About these data: all values are estimated by a machine-learned model of the named method and are neither calculated nor measured. Some random noise has been added.

For reference, the ML-estimated HSE06 Eb (neutral defects, positive if bound) for a nearest-neighbor Ga(Al)–H(As) pair in B3 AlAs is about 0.5 eV.
Within the ML-estimated r²SCAN approximation, the segregation energy (best interface site versus semiconductor bulk, negative values favour pile-up) for a single Ni interstitial at the Si(001) face beneath a layer of a-In$_{0.8}$Nb$_{0.2}$O$_{1.7}$ (remark: an idealized interface; a learned potential made the glass) takes the value -0.83 eV.
[ML-estimated r²SCAN] The relaxed work of adhesion for the interface between Sn(100) and Ta-terminated TaB$_{2}$(0001) containing C at a coverage of 1.30 ML (remark: not checked against measurements) is 0.7 J m-2.
Note on B on the Si sublattice at the interface of SiGe(001) with an overlayer of Yb$_{3}$Si$_{5}$ (remark: an idealized interface): bulk-to-interface segregation energy with ML-estimated r²SCAN is about -0.8 eV.
Entry for a layer of Cr(110) on a substrate of Ti-terminated Ti$_{5}$Si$_{3}$(0001) with 3.5e14 P atoms per square centimetre sandwiched between them (remark: not checked against measurements): ML-estimated r²SCAN relaxed work of separation (cost per unit area of detaching the film, with the impurity on the more favourable face) = 2.9 J m-2.
Result for a single Se atom replacing Ge at the interface of Ge(111) with an overlayer of Cr (bcc) (remark: an idealized interface), ML-estimated r²SCAN level, segregation energy (final minus initial energy as the dopant leaves the semiconductor interior for the best interface site): about -2.0 eV.
With ML-estimated HSE06, the interstitial trapping energy (energy before capture minus energy after, neutral charge states throughout) for a dopant-vacancy complex of composition Se4V in Ge (germanium) with a single Li interstitial attached is about 1.3 eV.
The segregation energy (dopant energy at the best interface site minus that inside the semiconductor) for one In atom in place of a host Si atom at the boundary between SiGe(110) and a film of Cr (remark: an idealized interface), according to ML-estimated r²SCAN, is -0.86 eV.
The value we adopt for the ML-estimated HSE06 E_bind (energy released on pairing) for neutral defects of Na on Ge's site next to Ni on Ge's site in diamond-cubic Ge (Fd-3m) is 1.5 eV.
With ML-estimated r2SCAN+rVV10, the work of separation (relaxed, with the impurity staying on whichever surface gives the lower energy) for VB(101) coated with Au(111), with 1/4 ML of O at the boundary (remark: this method has passed no lab check, and failed one on pairs that react) is 1.8 J m-2.
Next is a defect pair of interstitial Pd and substitutional Cd in diamond-cubic germanium (Fd3̄m, cubic), where ML-estimated HSE06 puts the complex binding energy (energy cost of separating the pair) for neutral pair from neutral constituents at 1.3 eV.
According to ML-estimated HSE06, the binding energy (positive if they attract) (between neutral defects) for C on Ge's site next to Se on Si's site in zinc-blende SiGe (F-43m, an ordered alloy) equals about 0.71 eV.
With exchange and correlation described by ML-estimated r²SCAN, the solute segregation energy (energy with the dopant at its preferred interface site less that with it in the semiconductor) for a substitutional Sb atom at the plane of contact between Cr$_{3}$Si and Si(001) (remark: an idealized interface) is -0.1 eV.
